Values estimated by a neural network for real and hypothetical materials (not first-principles results)

- Ti3Zr4 [No. 174], neutral Ti vacancy, Ti-rich limit: ML-r²SCAN E_form 2.0 eV